Surrogate-model predictions

- 4H-SiC, Cl_i defect with Sc substituting for C as its nearest neighbour: ML-HSE06 (remark: shallow levels aren't counted) ε(+1/0) above the valence band maximum 1.37 eV